Estimated by a model fitted to DFT

Calculations on a complex of Cu in place of one In atom and Sr replacing an In atom in bixbyite In2O3 (space group Ia-3) with surrogate HSE06 yield a binding energy of the complex formed via Cu_In(-2) + Sr_In(-1) → Cu_In–Sr_In(-3) of -0.57 eV. With ML-HSE06, we obtain for the P_O-Ta_Ti complex in anatase TiO2 a pair binding energy at total charge +8 of -0.62 eV. With ML-predicted HSE06, we obtain for the Re_Al-W_Al complex in zinc-blende AlAs (remark: shallow levels aren't counted) a location of ε(+1/0) above the valence band edge of 1.35 eV. Calculations on a Ge atom occupying a B site next to Mn replacing a B atom in cubic BN with ML-HSE06 (remark: shallow levels aren't counted) yield a transition level above valence band (0/-1) of 5.45 eV.